Output of a DFT surrogate for known or invented materials (not calculations)

We ran ML-r2SCAN on a neutral missing Mg atom in Mg4Pt15Sn in P4/mmm (Mg-rich chemical potentials) and found that its E_f is 3.2 eV.
When a neutral missing Fe atom in CoFeRh4Se8 in F-43m (Fe-rich chemical potentials) is calculated with ML-r2SCAN, the E_f is 0.8 eV.
When a neutral missing Ta atom in ClTa2 in Fddd (Ta-rich chemical potentials) is calculated with ML-r2SCAN, the E_f is 2.2 eV.
When a neutral missing Sr atom in O3RhSr in Cmcm (Sr-rich chemical potentials) is calculated with ML-r2SCAN, the E_f is 7.5 eV.
When a neutral S vacancy in Ca4SiS2 in Cc (S-rich) is calculated with ML-r2SCAN, the E_f is 5.1 eV.
We ran ML-r2SCAN on a neutral missing Mg atom in half-Heusler AsLiMg (Mg-rich chemical potentials) and found that its E_f is 3.7 eV.
When a neutral missing O atom in orthorhombic perovskite O3ScSm (O-rich chemical potentials) is calculated with ML-r2SCAN, the E_f is 7.0 eV.
When a neutral missing O atom in O15Pb5Ta4 in P-3m1 (O-rich chemical potentials) is calculated with ML-r2SCAN, the E_f is 4.8 eV.
We ran ML-r2SCAN on a neutral missing Au atom in AuErSn in P6_3mc (Au-rich chemical potentials) and found that its E_f is 1.4 eV.
When a neutral missing Se atom in Se2W in P4_2/mnm (Se-rich chemical potentials) is calculated with ML-r2SCAN+U, the E_f is 3.1 eV.
We ran ML-r2SCAN on a neutral missing O atom in BiNbNiO5 in C2/m (O-rich chemical potentials) and found that its E_f is 4.1 eV.
When a neutral missing Se atom in MoSSe in R3m (Se-rich chemical potentials) is calculated with ML-r2SCAN+rVV10, the E_f is 2.8 eV.
We ran ML-r2SCAN+rVV10 on a neutral missing Se atom in S5Se6 in R-3m (Se-rich chemical potentials) and found that its E_f is 0.5 eV.
We ran ML-r2SCAN on a neutral O vacancy in Am2OCl4 in C2/c (O-rich) and found that its E_f is 4.5 eV.
When a neutral missing Se atom in BaCdLa2Se5 in I4/mcm (Se-rich chemical potentials) is calculated with ML-r2SCAN+rVV10, the E_f is 2.4 eV.
When a neutral O vacancy in CsLi2TaO4 in I-42m (O-rich) is calculated with ML-r2SCAN+U, the E_f is 6.2 eV.
We ran ML-r2SCAN on a neutral Fe vacancy in SrFeGe2 in P-1 (Fe-rich) and found that its E_f is 0.3 eV.
When a neutral O vacancy in YMgMn4Os4O17 in P4/mmm (O-rich) is calculated with ML-r2SCAN+U, the E_f is 3.5 eV.
We ran ML-r2SCAN on a neutral missing C atom in C4HfNb4 in I4/m (C-rich chemical potentials) and found that its E_f is 1.7 eV.
When a neutral Ag vacancy in AgCr2Se4 in Fd-3m (Ag-rich) is calculated with ML-r2SCAN, the E_f is 1.1 eV.
When a neutral missing Te atom in AuSe4Te in P312 (Te-rich chemical potentials) is calculated with ML-r2SCAN+rVV10, the E_f is 1.1 eV.
We ran ML-r2SCAN on a neutral missing O atom in Hg2O2Rb in P-1 (O-rich chemical potentials) and found that its E_f is 1.5 eV.
We ran ML-r2SCAN on a neutral missing Ni atom in GeMnNi in Pnma (Ni-rich chemical potentials) and found that its E_f is 1.1 eV.
When a neutral O vacancy in Ba3Rh16O23 in Cmmm (O-rich) is calculated with ML-r2SCAN, the E_f is 3.1 eV.